{"formula": "Y2Rh2AsNbO2", "sg": "P4mm, No. 99", "xc": "ML-DFT-r2SCAN", "K_0 [GPa]": 142}
{"formula": "Ca2InPN4", "sg": "P2_1, No. 4", "xc": "ML-r2SCAN+rVV10", "K_0 [GPa]": 124}
{"formula": "In2GaCu2NiIr6", "sg": "P-62m, No. 189", "xc": "ML-DFT-r2SCAN", "K_0 [GPa]": 223}
{"formula": "Rb3BPS2F7", "sg": "P1, No. 1", "xc": "ML-r2SCAN+rVV10", "K_0 [GPa]": 17.9}
{"formula": "Na2Pt2Ge", "sg": "P-3m1, No. 164", "xc": "ML-DFT-r2SCAN", "K_0 [GPa]": 58}
{"formula": "SmGaO3", "sg": "R-3c, No. 167", "xc": "ML-DFT-r2SCAN", "K_0 [GPa]": 194}
{"formula": "Y2Pd3ZnGe4", "sg": "P-4m2", "xc": "ML-DFT-r2SCAN", "K_0 [GPa]": 116}
{"formula": "Y3Rh2GeZn3", "sg": "P-3m1, No. 164", "xc": "ML-DFT-r2SCAN", "K_0 [GPa]": 98}
{"formula": "Mg3CuAl3W2", "sg": "P-62m, No. 189", "xc": "ML-DFT-r2SCAN", "K_0 [GPa]": 112}
{"formula": "BaCuPt2", "sg": "R-3m, No. 166", "xc": "ML-DFT-r2SCAN", "K_0 [GPa]": 100}
{"formula": "Hf4CuGa3", "sg": "Pmm2, No. 25", "xc": "ML-DFT-r2SCAN", "K_0 [GPa]": 133}
{"formula": "Ca3Ce14Ag4Sn4Os7", "sg": "I4/mmm", "xc": "ML-DFT-r2SCAN", "K_0 [GPa]": 66}
{"formula": "Na2BaCr2O8", "sg": "R-3m, No. 166", "xc": "ML-DFT-r2SCAN", "K_0 [GPa]": 50.0}
{"formula": "TaGe", "sg": "P2_13, No. 198", "xc": "ML-DFT-r2SCAN", "K_0 [GPa]": 187}
{"formula": "ScZr2Zn9", "sg": "R-3m, No. 166", "xc": "ML-DFT-r2SCAN", "K_0 [GPa]": 107}
{"formula": "HfTiCAs", "sg": "P-3m1, No. 164", "xc": "ML-DFT-r2SCAN", "K_0 [GPa]": 177}